Surrogate-model predictions

crystal; method; remark; work of separation [J/m²]
cubic NiMnSb (100)/tetragonal Nb4N5 (001) interface; surrogate r2SCAN+rVV10; -; 2.47
bcc tantalum (111)/fcc silver (111) interface; surrogate r2SCAN+rVV10; -; 2.74
hexagonal LiPd (10-10)/hexagonal InGaO3 (11-20) interface; surrogate r2SCAN+rVV10; this method failed a lab check: work of separation; 2.08
rhombohedral PdCoO2 (0001)/tetragonal bismuth oxyselenide (101) interface; surrogate r2SCAN+rVV10; this method failed a lab check: work of separation; 2.25
Fm-3m NiSi2(111) on R-3m Ge4As2Te7(0001); surrogate r2SCAN+rVV10; this method failed a lab check: work of separation; 0.54
titanium disilicide (010) (Cmcm)/hexagonal vanadium aluminum carbide (0001) interface; surrogate r2SCAN+rVV10; -; 5.1
perovskite Ti3AlC (111)/trigonal nickel ditelluride (0001) interface; surrogate r2SCAN+rVV10; -; 2.35
hexagonal hafnium (10-10)/wurtz-stannite Cu2HgSiS4 (010) interface; surrogate r2SCAN+rVV10; this method failed a lab check: work of separation; 2.71
I4/mcm TiSb2(101) on Fd-3m PrPt2(100); surrogate r2SCAN+rVV10; -; 2.61
cubic vanadium nitride (100)/PbFCl-type barium hydride bromide (001) interface; surrogate r2SCAN+rVV10; this method failed a lab check: work of separation; 0.37
I4/mmm NbPd3(001) on Fm-3m NdN(100); surrogate r2SCAN+rVV10; this method failed a lab check: work of separation; 2.52
C15 ScNi2 (110)/trirutile magnesium antimonate (100) interface; surrogate r2SCAN+rVV10; this method failed a lab check: work of separation; 3.96
Imma BaAg2(011) on P42/mnm ZnF2(100); surrogate r2SCAN+rVV10; this method failed a lab check: work of separation; 0.97
tetragonal TiGa3 (112)/fcc lead (111) interface; surrogate r2SCAN+rVV10; -; 1.37
lithium (110)/vanadium monoboride (101) interface; surrogate r2SCAN+rVV10; this method has passed no lab check, and failed one on pairs that react; 2.34
I4/mcm Ta2B(001) on Im-3m Li(100); surrogate r2SCAN+rVV10; -; 2.1
trigonal tin diselenide (0001)/cubic cadmium telluride (110) interface; surrogate r2SCAN+rVV10; -; 0.19
antifluorite magnesium silicide (110)/orthorhombic BaPdS2 (110) interface; surrogate r2SCAN+rVV10; -; 0.88
Immm V3B4(110) on Fm-3m NbN(100); surrogate r2SCAN+rVV10; -; 3.89
rock-salt neodymium monosulfide (100)/orthorhombic antimony selenide (101) interface; surrogate r2SCAN+rVV10; this method failed a lab check: work of separation; 0.86
monoclinic Pt3Si (11-1)/rhombohedral La4Ti3O12 (01-12) interface; surrogate r2SCAN+rVV10; this method failed a lab check: work of separation; 1.9
Fm-3m HgPo(110) on P-62m Pd2Si(10-10); surrogate r2SCAN+rVV10; -; 1.9
Pmmn TaNi3(100) on Pm-3m YbIn(100); surrogate r2SCAN+rVV10; -; 2.96
hexagonal LaZn5 (11-21)/rhombohedral strontium cyanamide (11-20) interface; surrogate r2SCAN+rVV10; this method failed a lab check: work of separation; 0.86
cubic YPt3 (110)/fluorite-type radium fluoride (111) interface; surrogate r2SCAN+rVV10; this method failed a lab check: work of separation; 1.69
cubic MgRh2O4 (111)/orthorhombic Na2PtO2 (011) interface; surrogate r2SCAN+rVV10; -; 2.04
fcc nickel (100)/orthorhombic vanadium monoboride (001) interface; surrogate r2SCAN+rVV10; -; 5.04
fcc cobalt (100)/α-BiTaO4 (010) interface; surrogate r2SCAN+rVV10; this method failed a lab check: work of separation; 0.41
C40 tantalum digermanide (0001)/chalcopyrite-type CuPN2 (100) interface; surrogate r2SCAN+rVV10; this method failed a lab check: work of separation; 2.66
lanthanum (001)/BaO-terminated barium zirconate (001) interface; surrogate r2SCAN+rVV10; this method failed a lab check: a work of adhesion's change between two substrates; 1.09
hexagonal Nb2AlC (0001)/hexagonal nickel nitride (0001) interface; surrogate r2SCAN+rVV10; -; 5.64
hexagonal indium nitride (11-20)/L-Mg2NF (001) interface; surrogate r2SCAN+rVV10; -; 1.86